Estimated by a model fitted to DFT

orthorhombic nickel germanide (011)/hexagonal tungsten diselenide (0001) by ML-estimated r2SCAN+rVV10 (remark: this method failed a lab check: work of separation) → ideal work of separation 0.43 J m⁻²
cubic FeNi3(100)/tetragonal copper indium diselenide (101) by ML-estimated r2SCAN+rVV10 (remark: this method failed a lab check: work of separation) → ideal work of separation 2.27 J m⁻²